Estimates for ideal, clean interfaces

Compound	Method	Remark	Work per unit area to separate the interface into two free surfaces [J/m^2]
P(010) covered by Cr(100)	ML-r2SCAN+rVV10	this method failed a lab check: work of separation	3.02
MgGeP₂(100) covered by LaInO₃(110)	ML-r2SCAN+rVV10	-	1.73
ZrH₂(101) covered by FeCo(110)	ML-r2SCAN+rVV10	-	3.1
V₂B₃(111) covered by HfH₂(101)	ML-r2SCAN+rVV10	-	3.34
MgBr₂(0001) covered by Ir₂Si(100)	ML-r2SCAN+rVV10	this method failed a lab check: work of separation	0.39
Ta₃Al₂C(100) covered by Mo₃Al₂C(100)	ML-r2SCAN+rVV10	-	5.22
P43212 ZnP2(001) on Ama2 Sr2SnS4(010)	ML-r2SCAN+rVV10	-	0.57
Fm-3m Ca(100) on Pmmn RuB2(110)	ML-r2SCAN+rVV10	-	2.42